Approximate values: calculated results with some random noise added.

If you need the segregation energy normalised per defect for the Rh Σ19(331) GB (2× supercell) with co-segregated Si (interstitial site 2 and the small-volume substitutional site) and B (interstitial site 3 and the large-volume substitutional site), approximate DFT-r2SCAN gives about -0.26 eV.
If you need the segregation energy normalised per defect for Cu Σ5(310) GB (C_i at site 2, C_Cu at the expanded site, S_Cu at the compressed site), approximate LDA (Quantum ESPRESSO, on a learned potential's structure) gives about -0.91 eV.
We report the approximate HSE06 with spin–orbit coupling valence band lineup (GaAs measured from MgS) for a GaAs/MgS heterostructure grown on Ge(110) as 2.68 eV.
With approximate DFT-r2SCAN, the band offset shift (In0.5Ga0.5P − GaAs) for Bi replacing As or P at the interface of In0.5Ga0.5P grown on GaAs(001) (incorporated dose: 0.78x10^14 at/cm2) is -0.01 eV.
